Estimates, from a fitted model

compound | ML-estimated maximum zone-centre phonon frequency [cm⁻¹]
Rb2LiZn(InS)6, 356
Ba0.21La0.79FeO2.833, 679
Gd4B2O9 (#55), 1192
O0.04Se0.96, 372
Hg0.3Zn0.7O, 664
Rb2LiInCl6, 320
Cd0.4Sn0.2Mg0.2Ga0.2Te, 248
Nb0.99Rh0.01, 215
Ba2As0.4P1.6O7, 1129
HfMg2O4 (#227), 728
Pd0.95Pt0.05O, 652
Ba2O6SrTe, 745
SbS, 302
Ti4AsO8, 796
Tl9V3As4S22, 500
O0.4Se0.6, 608
Ti4GaN3, 590
Be3Fe4Sn3TeO12, 865
Dy(ScS2)3, 379
BaAl0.04Ga0.96SnH, 1014
HgHBr, 1441
melilite-type Sr2CuSi2O7, 1035
Li3Al5GeO11, 880
Hf0.99Zr0.01SiO4, 1018